crystalline TaZrN2 on amorphous SiO2 / ML-r²SCAN (remark: a learned potential made the glass; this method failed a lab check) / EWF: 4.40 eV
YCa2Zn (P4mm) / ML-r²SCAN / shear modulus μ: 19.9 GPa
K2Pa2O5F2 (I4/mmm), native Pa interstitial / ML-r²SCAN with HSE06 band edges (remark: further charges may be stable) / (1+/0) CTL above the VBM: 4.10 eV
Ti(PO4)F (Pnma) / ML-HSE06 / electronic dielectric constant: 3.37
Rb4Th2(P2Se6)3 (P-1), Al at the Se position / ML-r²SCAN+rVV10 with HSE06 band edges (remark: further charges may be stable) / (0/1−) CTL above the VBM: 1.45 eV
ZrRu2 intermetallic (P6_3/mmc) / ML-r²SCAN / B0: 235 GPa
PbCd3O2(OH)4F2 (P2/m) / ML-r²SCAN+rVV10 / hole effective mass: 2.88 m₀
mercury palladium fluoride (HgPdF6) (R-3) / ML-HSE06 / electronic dielectric constant: 3.28
amorphous (SiO2)0.565(Ta2O5)0.176(HfO2)0.259 / ML-r²SCAN (remark: a learned potential made the glass) / static dielectric constant: 8.8
Fe(110) on CaSnO3(001) (orthorhombic perovskite structure) / ML-r²SCAN+rVV10 with HSE06 band edges / n-type Schottky barrier height: 0.33 eV
LaCaCo intermetallic (P-1) / ML-r²SCAN / estimated energy gap: 0.00 eV
gadolinium lutetium niobium oxide (Gd7LuNb8O32) (C2), absolute temperature 300 K / ML-r²SCAN / lattice thermal conductivity κl in the absence of isotopic disorder: 2.66 W/(m·K)
Fd-3m Ge(110) on Fm-3m Tl2PtCl6(110) / ML-r²SCAN+rVV10 with HSE06 band edges / valence band offset of Ge with respect to Tl2PtCl6: 2.14 eV
NiP/InGaP2(001) / ML-r²SCAN with HSE06 band edges (remark: this method failed a lab check) / n-type Schottky barrier height: 0.93 eV
AlSi2As (R3m), (12-32) surface / ML-r²SCAN / ionisation energy: 5.15 eV
amorphous Ge18Te57S25 / ML-r²SCAN with HSE06's shift (remark: a learned potential made the glass; this method failed a lab check) / estimated Tauc band gap: 0.78 eV
KCu2AsO4 (P-4m2) / ML-r²SCAN+rVV10 / formation energy per atom: -1.20 eV atom⁻¹
distrontium nitride (R-3m) / ML-r²SCAN / electron-phonon resistivity at 300 K: 12.3 uOhm cm
barium actinium oxide (BaAc2O4) (I-42d) / ML-HSE06 / electronic dielectric constant: 4.06
Zn11Si2GeC2 (Cm) / ML-r²SCAN / formation energy per atom: 0.10 eV atom⁻¹
bismuth oxysulphide (I4/mmm), S vacancy / an ML model of the study of a defect (r²SCAN, against HSE06's band edges) (remark: further charges may be stable) / E_form (mid-gap Fermi level, growth conditions favoring the defect): -0.51 eV
Sc2NiAg intermetallic (Fm-3m), (100) surface plane / ML-r²SCAN / F adsorption energy (r2SCAN): -2.93 eV
amorphous Si0.88La0.12O1.534N0.271 / ML-HSE06 (remark: a learned potential made the glass) / estimated bandgap with tail states: 4.81 eV
potassium lead aluminum chloride (KPb2AlCl4) (P1) / ML-r²SCAN+rVV10 / formation energy per atom: -1.40 eV atom⁻¹
strontium dioxide (C2/c), F at the O position / ML-DD-RSH-CAM (remark: further charges may be stable) / (0/1−) CTL above the VBM: 3.30 eV
Ga5P3Se3 (Pmm2), Mg at the Ga position / ML-HSE06 (remark: further charges may be stable) / (0/1−) CTL above the VBM: 0.39 eV
titanium copper antimonide (TiCuSb) (P6_3/mmc), neutral Cu vacancy, Cu-rich limit / ML-r²SCAN+rVV10 / energy of formation: -0.28 eV
Y2Hf2SnRu7C2 (P4/mmm), (100) surface plane / an ML model of the study of adsorption in HSE06+D4 (starting from r²SCAN's structures) / ΔE_ads(NH3) at the HSE06-D4 level: -1.33 eV
Sc2SiO5 (C2/c), (10-1) surface, from the bulk band edges / ML-HSE06 / ionisation energy: 8.76 eV
Sc5Sn2Sb2 (Cmce) / ML-r²SCAN / B0: 73 GPa
zirconium vanadium nitride (Zr15VN20) (Cm) / ML-LDA / B0: 227 GPa
GaN–MgCaO2 interface / ML-r²SCAN with hybrid band edges (remark: a learned potential made the glass; this method failed a lab check) / conduction band offset of MgCaO2 with respect to GaN: 1.03 eV